# Properties predicted by machine learning (not simulated directly)

We ran ML-r2SCAN+rVV10 on 1L-TiS3 contacted by Au (111) and found that its rigid work of separation is 0.64 J/m^2.